Machine-learning estimates, not calculations

crystal; theory; remark; work of separation [J/m2]
Cmcm Zr3AlN(021) on I4/mmm Hf3Te2(001); ML-r2SCAN+rVV10; -; 1.45
I4/mcm Fe2B(211) on Pm-3m Fe4N(100); ML-r2SCAN+rVV10; -; 5.09
monoclinic TaAs2(20-1)/orthorhombic NbB(010) junction; ML-r2SCAN+rVV10; -; 3.61
I41/amd Sn(100) on Pm-3m NbO(110); ML-r2SCAN+rVV10; -; 1.57
orthorhombic IrGe(011)/tetragonal Ba2ZnN2(110) junction; ML-r2SCAN+rVV10; this method failed a lab check: work of separation; 1.95
tetragonal TiH2(101)/cubic Pd3Sn(111) junction; ML-r2SCAN+rVV10; -; 2.32
F-43m AlP(110) on I-42d CuGaSe2(110); ML-r2SCAN+rVV10; -; 1.71
Pm-3m HoMg(100) on Im-3m W(111); ML-r2SCAN+rVV10; -; 3.68
Im-3m Mo(110) on P6/mmm ScB2(0001); ML-r2SCAN+rVV10; -; 6.09
orthorhombic Ni3B(001)/tetragonal VNi3(112) junction; ML-r2SCAN+rVV10; -; 5.27
cubic Si(100)/rhombohedral Ca2PI(10-14) junction; ML-r2SCAN+rVV10; -; 1.09
bcc W(110)/hexagonal Mo2GaC(0001) junction; ML-r2SCAN+rVV10; -; 6.01
C2/m In2Si2O7(010) on P2/c MgWO4(010); ML-r2SCAN+rVV10; -; 0.87
hexagonal NbN(10-10)/chalcopyrite CuAlTe2(110) junction; ML-r2SCAN+rVV10; this method failed a lab check: work of separation; 0.73
P21/c Ca3WO6(001) on Pm-3m CsCl(110); ML-r2SCAN+rVV10; -; 0.5
tetragonal PdHg(101)/tetragonal RbAlF4(100) junction; ML-r2SCAN+rVV10; this method failed a lab check: work of separation; 0.39